Estimates, from a fitted model

For each compound: ML-estimated lattice constant a [nm]; ML-estimated enthalpy of formation [eV/atom]; ML-estimated melting temperature [K]
Al2In5P (I4/mcm) | 1.01 -0.10 560
PbZn0.283Nb0.1417Ta0.4252Ti0.15O3 (P4mm) | 0.416 -2.22 1400
TbAl3H12 (Fm-3c) | 0.74 -0.15 760
MgCuGe (No. 129) | 0.478 -0.20 1100
Tm2ZnSi2 (No. 127) | 0.70 -0.73 1800
LuAs3O9 (No. 148) | 0.80 -1.98 1300
Ba2MnGe2O7 (No. 113) | 0.87 -2.53 1600
GdAl3Ir (No. 107) | 0.536 -0.79 1800
MnF (No. 139) | 0.412 -2.07 1400
BaZr2.1Bi0.0001O1.8999 (No. 221) | 0.406 -2.42 2200
SmPdPt (P-62m) | 0.76 -0.97 1900
Ir2B3 (No. 194) | 0.313 -0.18 1800
Rb3Cd2AgF8 (No. 164) | 0.501 -2.49 1000
Eu3In4Cu4 (No. 217) | 0.77 -0.38 1100
CaAl (No. 221) | 0.434 -0.29 1200
LaBi2BrO4 (No. 123) | 0.393 -2.11 1400
In4GaAgS8 (No. 216) | 0.93 -0.71 1300
Mn2Pd3 (R32) | 0.433 -0.38 1600
RbAg2BiF6 (No. 225) | 0.84 -2.00 820
Zn3CdN (No. 221) | 0.425 0.05 810
K6Cd0.15Mn0.85S4 (No. 186) | 1.04 -1.31 1100
Tb0.15La0.85H0.92I2 (No. 194) | 0.528 -1.55 1100
Cs2IrBr6 (No. 225) | 1.07 -1.19 780
MgAl0.48Zn0.52 (No. 227) | 0.78 -0.10 820